compound & symmetry & case & functional & result \\
\hline
Hf$_{3}$Ge & P4$_{2}$/n, #86 & (110) surface plane & ML-RPBE & adsorption energy of O by RPBE -2.7 eV \\
RuCu$_{2}$Ga$_{7}$ & P4/mnc, #128 & (100) surface plane & ML-RPBE & adsorption energy of N by RPBE 0.6 eV \\
NbTaC$_{2}$ & R-3m, #166 & (10-14) surface plane & an ML model of the study of adsorption in HSE06 (starting from r2SCAN's structures) & adsorption energy of H by HSE06 0.1 eV \\
Ga$_{2}$AlMn$_{2}$ & Cmmm, #65 & (041) surface plane & ML-RPBE & adsorption energy of N by RPBE -0.2 eV \\
Ni$_{3}$RuSb$_{3}$ & Cc, #9 & (110) surface plane & ML-r²SCAN & adsorption energy of H by r2SCAN -0.5 eV \\
TmW$_{6}$S$_{8}$ & R-3, #148 & (11-20) surface plane & ML-RPBE & adsorption energy of CO by RPBE -1.2 eV \\
GaSi$_{2}$C$_{2}$N & Pmn2$_{1}$, #31 & (010) surface plane & an ML model of the study of adsorption in HSE06+D4 (starting from r2SCAN's structures) & adsorption energy of S by HSE06+D4 -0.4 eV \\
HfSc6Ti3Zn20Si2 & I4/mmm & (103) surface & an ML model of the study of adsorption in HSE06 (starting from r2SCAN's structures) & adsorption energy of OH by HSE06 -2.2 eV \\
In$_{3}$SnN$_{4}$ & P-43m, #215 & (100) surface plane & an ML model of the study of adsorption in HSE06+D4 (starting from r2SCAN's structures) & adsorption energy of Cl by HSE06+D4 -1.2 eV \\
AgMg$_{4}$RhF$_{12}$ & I4$_{1}$md, #109 & (100) surface plane & an ML model of the study of adsorption in HSE06+D4 (starting from r2SCAN's structures) & adsorption energy of CO by HSE06+D4 -2.4 eV \\
Nd$_{4}$LaTbP$_{2}$N$_{8}$ & C2, #5 & (20-1) surface plane & ML-RPBE & adsorption energy of H by RPBE -0.5 eV \\
Ni$_{9}$Ir$_{3}$B$_{4}$ & Pm, #6 & (11-1) surface plane & ML-RPBE & adsorption energy of H by RPBE -0.5 eV \\